Neural-network predictions for real and hypothetical materials (not first-principles results).

When the point defect Ba_Y in AgYBaSe₃ (space group Cmcm) (in the growth that favours it most) is calculated with ML-r2SCAN+rVV10 with HSE06 band edges (remark: further charges may be stable), the E_f(q = 0, EF = E_VBM) is 1.4 eV.

When the point defect La_Cd in ordered Cd₀.₅Zn₀.₅Se (space group Cm) (in the growth that favours it most) is calculated with ML-r2SCAN+rVV10 with HSE06 band edges (remark: further charges may be stable), the E_f(q = 0, EF = E_VBM) is 2.0 eV.

When the point defect Eu_Sn in ordered BeSn₀.₅Ge₀.₅As₂ (space group I4̄) (in the growth that favours it most) is calculated with ML-r2SCAN with HSE06 band edges (remark: further charges may be stable), the E_f(q = 0, EF = E_VBM) is 2.6 eV.

We ran ML-r2SCAN with HSE06 band edges on W on Ti's site in Ti9W2O24 (space group C2) (in the growth that favours it most) (remark: further charges may be stable) and found that its E_f(q = 0, EF = E_VBM) is 1.3 eV.

We ran ML-r2SCAN+rVV10 with HSE06 band edges on interstitial Li in Mg3Sb2 (space group P-3m1) (in the growth that favours it most) (remark: further charges may be stable) and found that its E_f(q = 0, EF = E_VBM) is 0.6 eV.

When Sn on Tl's site in IrCdTlH6 (space group P312) (in the growth that favours it most) is calculated with ML-r2SCAN+rVV10 with HSE06 band edges (remark: further charges may be stable), the E_f(q = 0, EF = E_VBM) is 1.7 eV.

We ran ML-r2SCAN with HSE06 band edges on the point defect Li_As in PtLiAsS₂ (space group P2₁) (in the growth that favours it most) (remark: further charges may be stable) and found that its E_f(q = 0, EF = E_VBM) is 1.9 eV.

We ran ML-r2SCAN with HSE06 band edges on the point defect Si_S in Ir₂S₃ (diiridium trisulfide) (space group Pbcn) (in the growth that favours it most) (remark: further charges may be stable) and found that its E_f(q = 0, EF = E_VBM) is 2.9 eV.